Predictions of a model fitted to DFT (not first-principles results).

Formula; Symmetry; Functional; Hole mass [m_e]
Zn7GeSe8; No. 176; ML-r2SCAN+rVV10; 0.82
Ba2Sr3AlInSb6; P21/c; ML-r2SCAN+rVV10; 0.64
Br4KAg3F12; R3; ML-r²SCAN; 6.7
Ba3GeAs4; No. 62; ML-r2SCAN+rVV10; 0.73
K10Bi3BrO6; No. 160; ML-r²SCAN; 6.9
LiLu2CuSe4; No. 160; ML-r2SCAN+rVV10; 0.72
CsAuPSe2S; No. 12; ML-r2SCAN+rVV10; 0.96
Cs2PbGeBr6; P21/c; ML-r2SCAN+rVV10; 0.193